Machine-learning estimates, not calculations

When Mn on Al's site next to N on O's site in θ-Al2O3 (C2/m) is calculated with ML-HSE06, the binding energy of the pair in charge state -2 is -0.83 eV.